Surrogate-model predictions

## HfO2 [Pca21], W on Hf's site next to interstitial C
surrogate HSE06 results
remark: shallow levels aren't counted
(6−/8−) charge transition level above the VBM: 6 eV